Predictions of a model fitted to DFT for materials that may not exist (not calculations).

We ran ML-DFT-PBEsol on Zr2MgO5 (Cmcm) and found that its shear modulus G is 58 GPa.
When Ta2Cr2O11 (R-3m) is calculated with ML-r2SCAN+U+rVV10, the shear modulus G is 32.8 GPa.
We ran ML-r2SCAN+rVV10 on La3PS3 (Cm) and found that its shear modulus G is 33.7 GPa.
We ran ML-DFT-r2SCAN on ZnNi4Al5 (P4/mmm) and found that its shear modulus G is 69 GPa.
When Sn3Mg5H (I4/mcm) is calculated with ML-DFT-r2SCAN, the shear modulus G is 19.3 GPa.
We ran ML-DFT-r2SCAN on Bi2FeAlTi9P (C222) and found that its shear modulus G is 63 GPa.
When Cu4Cd3Al (Cm) is calculated with ML-r2SCAN+rVV10, the shear modulus G is 37.9 GPa.
When AlTl2CuH2Pd8 (P2/c) is calculated with ML-DFT-r2SCAN, the shear modulus G is 42.4 GPa.
We ran ML-DFT-r2SCAN on NiPdO2 (Pmna) and found that its shear modulus G is 44.8 GPa.
When CrTi16Na2O35 (C2/c) is calculated with ML-DFT-r2SCAN, the shear modulus G is 61 GPa.
When Au5Pt7Ru3Ga21Nd7 (R-3) is calculated with ML-DFT-r2SCAN, the shear modulus G is 48.7 GPa.
We ran ML-r2SCAN+rVV10 on Au3ScO6 (P-3m1) and found that its shear modulus G is 28.9 GPa.
We ran ML-DFT-r2SCAN on Ti3TaRh4 (Pmma) and found that its shear modulus G is 58 GPa.
We ran ML-DFT-r2SCAN on Au2Pd21Sn7Mg15 (P-3m1) and found that its shear modulus G is 34.6 GPa.
When Ba4GeP4 (P-43n) is calculated with ML-DFT-r2SCAN, the shear modulus G is 23.0 GPa.
We ran ML-DFT-r2SCAN on Ga4ErEu3O12 (P-1) and found that its shear modulus G is 87 GPa.